Estimates, from a fitted model

ML-estimated forbidden gap [electron volts]
LaCuHgSe3 = 1.52
Ba3Ho3Ge2TaO14 = 4.68
Sr5Cu0.05Ca0.95O6 = 4.35
Ba3FeSbO3 = 0.56
AlCrPbO4 = 2.52
Ho4Tl2Pd4O17 = 1.58
Na4BeAl0.25Co0.75Si4HO12 [No. 82] = 4.37
Cd0.4Mg0.6Te = 2.59